{"compound": "RbNa2PO4", "space_group": "#121", "system": "Rb-on-P antisite defect", "method": "ML-r²SCAN with HSE06 band edges", "remark": "further charges may be stable", "acceptor ionization energy (0/-) [eV]": 2.6}
{"compound": "calcium magnesium mercury oxide (Ca24Mg7HgO32)", "space_group": "#69", "system": "native O interstitial", "method": "ML-r²SCAN with HSE06 band edges", "remark": "further charges may be stable", "acceptor ionization energy (0/-) [eV]": 2.4}
{"compound": "BaB2S4", "space_group": "#14", "system": "S-on-B antisite defect", "method": "ML-DD-RSH-CAM", "remark": "further charges may be stable", "acceptor ionization energy (0/-) [eV]": 1.6}
{"compound": "Ge(SeO3)2", "space_group": "#14", "system": "Co on the Ge site", "method": "ML-r²SCAN with HSE06 band edges", "remark": "further charges may be stable", "acceptor ionization energy (0/-) [eV]": 2.2}
{"compound": "lanthanum bismuth oxide (LaBi3O6)", "space_group": "#63", "system": "Pb on the Bi site", "method": "ML-HSE06", "remark": "further charges may be stable", "acceptor ionization energy (0/-) [eV]": 0.7}
{"compound": "cadmium aluminum telluride (CdAl2Te4)", "space_group": "#82", "system": "Li on the Cd site", "method": "ML-r²SCAN+rVV10 with HSE06 band edges", "remark": "further charges may be stable", "acceptor ionization energy (0/-) [eV]": 0.2}
{"compound": "sodium bismuth sulfide (NaBiS2)", "space_group": "#166", "system": "Bi-on-S antisite defect", "method": "ML-r²SCAN+rVV10 with HSE06 band edges", "remark": "further charges may be stable", "acceptor ionization energy (0/-) [eV]": 1.0}
{"compound": "Ac3Si6N11", "space_group": "#113", "system": "native Si interstitial", "method": "ML-DD-RSH-CAM", "remark": "further charges may be stable", "acceptor ionization energy (0/-) [eV]": 3.7}
{"compound": "CuSCN", "space_group": "#160", "system": "P on the S site", "method": "ML-HSE06", "remark": "further charges may be stable", "acceptor ionization energy (0/-) [eV]": 1.1}
{"compound": "calcium hafnium oxide (Ca2HfO4)", "space_group": "#55", "system": "Pt on the Hf site", "method": "ML-DD-RSH-CAM", "remark": "further charges may be stable", "acceptor ionization energy (0/-) [eV]": 4.3}
{"compound": "ZnGeAs2", "space_group": "#122", "system": "Tb on the Ge site", "method": "ML-r²SCAN with HSE06 band edges", "remark": "further charges may be stable; 4f levels left out", "acceptor ionization energy (0/-) [eV]": 0.0}
{"compound": "CdZn4Te5", "space_group": "I-4m2", "system": "Cd vacancy", "method": "ML-DD-RSH-CAM", "remark": "further charges may be stable", "acceptor ionization energy (0/-) [eV]": 0.4}